Machine-learned estimates follow: all values approximate what the named method would give, and none is a calculation or measurement. Some random noise has been added.

With exchange and correlation described by ML-estimated hybrid DFT (HSE06), the binding energy Eb for neutral pair from neutral constituents (positive if bound) for the Re_{Ge}-Re_{Ge} complex in zincblende SiGe (ordered alloy phase) is 0.4 eV.
With the ML-estimated DFT (r2SCAN) functional, the segregation energy (negative when the best interface site is more stable than a site inside the semiconductor) for the Co_i defect at the interface of PtGa$_2$ on silicon(111) (remark: an idealized interface) works out to -1.73 eV.
At the ML-estimated hybrid DFT (HSE06) level, the sequential binding energy (energy with which the preformed neutral cluster holds one further neutral interstitial) for a complex of one vacancy and one In on adjoining lattice sites in diamond cubic Si (Fd-3m, cubic) after capturing oxygen at an interstitial site is about 1.9 eV.
With the ML-estimated hybrid DFT (HSE06) functional, the complex binding energy for neutral pair from neutral constituents (energy released on pairing) for an Y vacancy complexed with F substituting for O (V_Y–F_O) in cubic O3Y2 (Ia-3) works out to about 4.89 eV.
For a single zirconium interstitial at an interface site in the WNi$_4$ (relaxed from COD 1523560)/silicon(110) stack (remark: an idealized interface), the ML-estimated DFT (r2SCAN) segregation energy (energy change on moving the dopant from inside the semiconductor to its most stable interface site) is -3.6 eV.
Based on ML-estimated DFT (r2SCAN), the segregation energy (final minus initial energy as the dopant leaves the semiconductor interior for the best interface site) for the cobalt interstitial sitting between the zirconium monogermanide film and the germanium(111) surface (remark: an idealized interface) is estimated at about -1.46 eV.
The value we adopt for the ML-estimated hybrid DFT (HSE06) pair binding energy (neutral defects, energy cost of separating the pair) of the complex formed by a substitutional indium dopant and an interstitial vanadium atom in Si is 1.7 eV.
The binding energy (positive if they attract) (between neutral defects) that ML-estimated hybrid DFT (HSE06) assigns to a substitutional Ru impurity neighboring a substitutional Li impurity in α-Ge is 1.26 eV.
Within ML-estimated hybrid DFT (HSE06), the binding energy E$_b$ (neutral defects, energy released on pairing) for interstitial chlorine complexed with vanadium substituting for cadmium in cubic cadmium telluride comes to about 2.4 eV.
Modelling the Al$_2$Mg$_2$O$_5$/silicon(100) interface with substitutional bismuth on the Si site (remark: an idealized interface; a learned potential made the glass) with ML-estimated DFT (r2SCAN), one finds that the segregation energy per atom (most stable interface position minus a position inside the semiconductor) is about -0.8 eV.
ML-estimated hybrid DFT (HSE06) puts the binding energy of the complex (positive means attraction) for neutral pair from neutral constituents for Na_Ge–Ag_i in germanium at 3.1 eV.
We consider the Hf_i defect at the interface that germanium(110) forms with lanthanum monogermanide (relaxed from COD 7222537) (remark: an idealized interface), for which the ML-estimated DFT (r2SCAN) interfacial segregation energy (energy at the preferred interface site, taking the semiconductor interior as zero) is -3.23 eV.
Here the binding energy (positive if they attract) (between neutral defects) for interstitial F neighboring interstitial Zr in wurtzite GaN is given by ML-estimated hybrid DFT (HSE06) as 4.4 eV.
The value we adopt for the ML-estimated hybrid DFT (HSE06) binding energy (positive if they attract) (between neutral defects) of interstitial S neighboring a La-for-Zn substitution (S_i–La_Zn) in zinc oxide ZnO is about 2.63 eV.
The ML-estimated hybrid DFT (HSE06) number for the complex binding energy (neutral pair from neutral constituents, energy cost of separating the pair) of the Ni(i)-H(i) complex in ceria (CeO2) is 0.99 eV.
Based on ML-estimated hybrid DFT (HSE06), the binding energy of the complex for neutral defects (energy released on pairing) for the vacancy–Cr complex (V<sub>Ge</sub>–Cr<sub>i</sub>) in zinc-blende SiGe (ordered alloy) is estimated at 2.6 eV.
In this work, the binding energy E_b for neutral pair from neutral constituents (positive if bound) for B incorporated on the Zn sublattice adjacent to Li at an interstitial site in wurtzite OZn (P6₃mc) at the ML-estimated hybrid DFT (HSE06) level is 1.3 eV.
This section concerns a single titanium interstitial where lanthanum (fcc) meets silicon(111) (remark: an idealized interface), whose segregation energy (energy change on moving the dopant from inside the semiconductor to its most stable interface site) in ML-estimated DFT (r2SCAN) is about -0.8 eV.
